Q: What does ML-r2SCAN+rVV10 give for C$_{14}$H$_{10}$I$_2$CuN$_4$ (P2$_1$/c, #14)?
A: The universal anisotropy index is 4.0.

Task: estimate the ML-r²SCAN result for BeN$_4$Sc$_6$ (Cmcm, #63).
Answer: universal anisotropy index 0.090

Task: estimate the ML-r²SCAN result for ScSiZn$_4$ (Pmmm, #47).
Answer: universal anisotropy index 0.65

Task: estimate the ML-r²SCAN result for Ni3Be2 (I4/mmm).
Answer: universal anisotropy index 0.97

Task: estimate the ML-r²SCAN result for Li$_5$O$_4$Sc (P2/m, #10).
Answer: universal anisotropy index 0.43

Task: estimate the ML-r²SCAN result for Eu$_2$Nb$_6$Ni$_5$Rh$_5$ (Cmcm, #63).
Answer: universal anisotropy index 0.201

Q: What does ML-r2SCAN+rVV10 give for C12H14Cl4N2O2U (P-1)?
A: The universal anisotropy index is 4.5.

Task: estimate the ML-r²SCAN result for AgGa$_3$Y$_4$ (Imma, #74).
Answer: universal anisotropy index 1.14